Q: What does ML-r2SCAN+rVV10 give for Bi3Zr10Sb3 (space group P4/mmm)?
A: The predicted band gap is 0.00 eV.

Task: estimate the ML-r2SCAN meta-GGA result for La4RhPt (space group C2/c).
Answer: predicted band gap 0.00 eV

Q: What does ML-r2SCAN+U give for Ni7ZnBa8F32 (space group P1)?
A: The predicted band gap is 5.08 eV.

Q: What does ML-r2SCAN meta-GGA give for Ni3Na2F8 (space group P4332)?
A: The predicted band gap is 3.23 eV.

Q: What does ML-r2SCAN+rVV10 give for calcium pyroniobate (space group Ibam)?
A: The predicted band gap is 2.83 eV.

Q: What does ML-r2SCAN meta-GGA give for HgSnS (space group P3m1)?
A: The predicted band gap is 0.56 eV.

Q: What does ML-r2SCAN meta-GGA give for Ba3SrYb2Sc3BiS12 (space group Pmmn)?
A: The predicted band gap is 0.08 eV.

Q: What does ML-r2SCAN meta-GGA give for TaTiCsO5 (space group Pnma)?
A: The predicted band gap is 3.71 eV.

Task: estimate the ML-r2SCAN meta-GGA result for YNb2Ga (space group Pmma).
Answer: predicted band gap 0.00 eV

Q: What does ML-r2SCANh give for Ga15BiAg16Se8S24 (space group P-42m)?
A: The predicted band gap is 1.55 eV.

Task: estimate the ML-r2SCAN meta-GGA result for Pt2Ca2P (space group Cmc21).
Answer: predicted band gap 0.00 eV

Q: What does ML-r2SCAN meta-GGA give for Au2SiAl (space group P4/mmm)?
A: The predicted band gap is 0.00 eV.

Task: estimate the ML-r2SCAN meta-GGA result for Mn2RuIr9 (space group P4/mmm).
Answer: predicted band gap 0.00 eV

Q: What does ML-r2SCAN meta-GGA give for MgPdPt2 (space group I-4m2)?
A: The predicted band gap is 0.00 eV.

Q: What does ML-r2SCAN meta-GGA give for Sc3HfFe4 (space group Pmmm)?
A: The predicted band gap is 0.00 eV.

Task: estimate the ML-r2SCAN+U result for Fe2AlMg3Tm3O12 (space group P21) (remark: 4f levels left out).
Answer: predicted band gap 2.77 eV